Within ML-r²SCAN+rVV10, C22H24P2O6S in No. 1 is found to have an average electron effective mass of 8.8 m0.
francium copper tin chloride (Fr2CuSnCl6) in No. 139 was studied in ML-r²SCAN+U+rVV10, where its average electron effective mass equals 1.08 m0.
copper fluoride (Cu2F5) in No. 2 was studied in ML-r2SCAN, where its average electron effective mass equals 2.55 m0.
Nb2NiO6 in P42/mnm was studied in ML-r²SCAN+U, where its average electron effective mass equals 2.10 m0.
Within ML-r2SCAN, cesium potassium platinum oxide (CsK2PtO2) in No. 2 is found to have an average electron effective mass of 12.5 m0.
Sr6AsP2N in No. 14 was studied in ML-r2SCAN, where its average electron effective mass equals 0.244 m0.
Within ML-r2SCAN, Ba2CuWF12 in R-3 is found to have an average electron effective mass of 30 m0.
InZr2SiN5 in No. 8 was studied in ML-r2SCAN, where its average electron effective mass equals 0.81 m0.
Within ML-r2SCAN, YMgAsS in No. 166 is found to have an average electron effective mass of 0.47 m0.
Within ML-r2SCAN, Na3AgTi2Se6 in C2/m is found to have an average electron effective mass of 1.90 m0.
Li3PuMg2Fe3TcO18 in P21 was studied in ML-r²SCAN+U, where its average electron effective mass equals 6.8 m0.
RbPaTi2FeO8 in C2 was studied in ML-r²SCAN+U, where its average electron effective mass equals 10.4 m0.
Within ML-r²SCAN+rVV10, N8H10 in P21/c is found to have an average electron effective mass of 3.3 m0.
K2PH in Cmcm was studied in ML-r²SCAN+rVV10, where its average electron effective mass equals 0.38 m0.
EuMg2Bi2 in P-3m1 was studied in ML-r²SCAN+rVV10, where its average electron effective mass equals 0.32 m0.
barium strontium thallium telluride (BaSr2Tl2Te4) in No. 166 was studied in ML-r2SCAN, where its average electron effective mass equals 0.48 m0.